Estimates, from a fitted model

# ML-estimated atomic volume Ω [Å³]; ML-estimated Debye temperature [K]; ML-estimated heat of formation [eV/at.]; ML-estimated highest phonon frequency [cm⁻¹]; ML-estimated total thermal conductivity [W/mK]
Mn3As4, 17.55 288 -0.29 254 4.89
Rb3Zr2I9, 41.6 110 -1.42 186 0.432
Er2TlH9, 10.49 301 -0.29 1651 2.44
Mg5Au3, 18.85 234 -0.46 265 61
SrTm2MoSeS5, 21.8 273 -1.82 393 1.17
H15Na2O11P, 9.16 407 -1.37 3306 1.13
Gd2GeO5, 14.13 362 -3.21 820 2.79
Ba5Ta3.06V0.94O15 (P-3m1), 14.33 369 -3.27 887 1.55